Machine-learning estimates.

(001)-oriented Rb2NpO2Br4 surface (space group C2/m, monoclinic) / ML-r2SCAN+rVV10 / surface energy 0.17 J/m²
Ta8Nb3W2 (space group Cm, monoclinic) / ML-r²SCAN / plasma frequency 5.95 eV
SrGa2SiO6 (space group P1) / ML-r²SCAN / mean electron effective mass 0.43 electron masses
In (space group P63/mmc), dilute Sr solute / ML-r²SCAN / heat of solution from its element -1.19 eV
InAs/In0.4375Al0.5625As heterostructure on InAs(110) / ML-HSE06 + spin-orbit coupling (remark: this method failed a lab check) / electron barrier from the first layer into the second 0.50 eV
ZrB2 on H-terminated diamond(111) / ML-r²SCAN / interface energy 1.91 J/m²
BaMoO5 (space group R-3c, rhombohedral) / ML-HSE / electronic permittivity 3.24
(10-14)-oriented LaPd4In2Ga surface (space group R-3m, rhombohedral) / ML-r²SCAN / surface energy 1.02 J/m²
K0.5Na0.5SbO3/LaLuO3 heterostructure on LSAT(001) / an ML model of a dielectric-dependent hybrid + spin-orbit coupling (remark: this method failed a lab check) / hole barrier from the first layer into the second -1.29 eV
Mo5O6 (space group C2/m, monoclinic) / ML-r²SCAN / resistivity at 300 K 88 μΩ cm
amorphous Si–Sr–Ti–O–N (20.6 at.% Si, 18.5 at.% Sr, 3.9 at.% Ti, 36.5 at.% O and 20.6 at.% N) / ML-r2SCAN with HSE06's shift (remark: a learned potential made the glass; this method failed a lab check) / estimated Tauc gap 3.79 eV
amorphous WScB (atomic ratio W:Sc:B = 79:15:6) / ML-r²SCAN (remark: a learned potential made the glass) / formation energy 0.34 eV/atom
amorphous Al45Mo31La18Si6 oxynitride with 15% N / ML-r²SCAN (remark: a learned potential made the glass) / static dielectric constant 14.2
Ba2Sr(PO4)2 (space group R-3m, rhombohedral) / ML-r²SCAN / mean electron effective mass 1.30 electron masses
TlPo2Sb9Te5Mo2Ru4 (space group R3) / ML-HSE / estimated band gap 0.69 eV
amorphous WAl (atomic ratio W:Al = 63:37) / ML-r²SCAN (remark: a learned potential made the glass; the modulus is about 15% above a fully relaxed glass's) / Young's modulus 198 GPa